Machine-learning estimates, not calculations

| formula | symmetry | case | theory | result |
|---|---|---|---|---|
| ferroelectric orthorhombic HfO2 | - | complex of substitutional scandium on the hafnium sublattice and interstitial cobalt | estimated HSE06 | binding energy for Sc_Hf(-1) + Co_i(+2) → Sc_Hf–Co_i(+1) 0.67 eV |
| SiC | F-43m | Nb_C + V_C complex with charge +2, 3C | surrogate HSE06 | migration enthalpy 6.28 eV |